Estimates from a network trained on simulations for possibly hypothetical materials (not first-principles results):

We ran ML-HSE06 on a substitutional iodine impurity at the sulfur site in cubic IrPS [P2$_{1}$3] (remark: further charges may be stable) and found that its (+/0) charge transition level above the VBM is 2.43 eV.

When amorphous C39Si15H13Cu33 at 2.562 g/cm³ is calculated with ML-r²SCAN+rVV10 (remark: a learned potential made the glass), the formation energy per atom is 0.30 eV per atom.

When orthorhombic ScNb$_{3}$B$_{7}$ [Cmcm] is calculated with ML-r2SCAN, the bulk modulus is 261 GPa.

When PdSb$_{2}$/GaN(0001) is calculated with ML-r²SCAN with HSE06 band edges (remark: this method failed a lab check), the barrier height Φ$_{Bn}$ is 0.79 eV.

When cubic Ca$_{3}$OZn$_{4}$ [Im$\bar{3}$m] is calculated with ML-r2SCAN, the Drude plasma energy ħΩ_p is 4.82 eV.

We ran ML-r²SCAN+rVV10 on Ir(001) deposited on Si-terminated CoSi(111) (remark: this method failed a lab check) and found that its ideal work of separation (W$_{sep}$) is 4.74 J/m^2.

When orthorhombic SnGaSr$_{2}$ [Amm2] is calculated with ML-r2SCAN, the electron-phonon resistivity at 300 K is 79 μΩ·cm.

When hexagonal AlFe$_{3}$SiSn [P6/mmm] is calculated with ML-r2SCAN, the modulus of rigidity is 80 GPa.